GeO0.49N glass was studied in ML-r2SCAN+rVV10 (remark: a learned potential made the glass), where its dens. equals 4.68 g/cm3. Ge56S28Te12Si4 glass was studied in ML-hybrid DFT (HSE06) (remark: a learned potential made the glass), where its estimated Eg (without band tails) equals 1.58 eV. Within ML-DFT (r2SCAN), La6Sc6Ga9Co (space group P2/c, no. 13) is found to have a bare plasma frequency ωpl of 1.54 eV. Within ML-r2SCAN+rVV10, P4/nmm Ba2OTe(001) on Pna21 ZnSiN2(010) (remark: this method failed a lab check) is found to have a work of interfacial separation of 0.69 J m⁻². Within ML-DFT (r2SCAN), Au5Al8Zn3 (space group Pm-3m) is found to have an elastic shear modulus of 38.0 GPa. Within ML-DFT (r2SCAN), a (111)-oriented surface of CoNi3Ge8 (space group Pm-3m, no. 221) is found to have a specific surface energy of 0.86 J m⁻². Within ML-DFT (r2SCAN), RbC2AsH6Se2 (space group C2/c) is found to have an effective mass (holes) of 3.5 mₑ. Within ML-DFT (r2SCAN), ScTaSi2O8 (space group I-4m2, no. 119) (at 300 K) is found to have a κ_lat without phonon-isotope scattering of 16.7 W/(m·K). Within ML-HSE06 with spin–orbit coupling, a Zn0.8125Mg0.1875O/Mg0.25Cd0.0625Zn0.6875O heterostructure grown on AlN(0001) (remark: this method failed a lab check) is found to have a VBO (Mg0.1875Zn0.8125O − Mg0.25Cd0.0625Zn0.6875O) of 0.04 eV. MgSr4Tm3Se8 (space group R-3m) was studied in ML-DFT (r2SCAN), where its ρ(300 K) equals 35.2 μΩ cm. Within ML-DFT (r2SCAN), GdSiBO5 (space group P31, no. 144) is found to have a direction-averaged coefficient of linear thermal expansion (CLTE) at room temperature of 5.0 ppm/°C. CrPd2AuZn2 (space group P-3m1, no. 164) was studied in ML-DFT (r2SCAN), where its bare plasma frequency ωpl equals 4.35 eV. Within ML-DFT (r2SCAN), Ca2Nb2Fe3Ge4C (space group C2/m, no. 12) is found to have an elastic shear modulus of 65 GPa. Within ML-DFT (r2SCAN), AgP4N7 (space group Pmn21) is found to have an electron effective mass of 0.99 mₑ. Within ML-r2SCAN+rVV10 with HSE06 band edges, the HfZrO4(001) [P21] [ferroelectric hafnia (100)]/BaSe3(100) [P-421m] interface is found to have a VBO (HfZrO4 − BaSe3) of -2.71 eV. an InP0.875As0.125/Al0.3125In0.6875P heterostructure grown on InP(110) was studied in ML-HSE06 with spin–orbit coupling (remark: this method failed a lab check), where its VBO (InAs0.125P0.875 − In0.6875Al0.3125P) equals 0.15 eV.